Surrogate-model predictions

ZB GaAs, B on Ga's site next to interstitial Cl by ML-estimated HSE06 => energy released by the reaction B_Ga(0) + Cl_i(+1) → B_Ga–Cl_i(+1) 0.42 eV
InP, Al on the In site paired with a In vacancy in the -3 charge state, zinc-blende by surrogate r2SCAN => hopping barrier for long-range diffusion 2.2 eV